Estimated by a model fitted to DFT

compound; symmetry; system; functional; migration barrier [eV]
SiC; P63mc; Cl migration by the interstitial mechanism, 4H, charge +3; surrogate r2SCAN; 2.18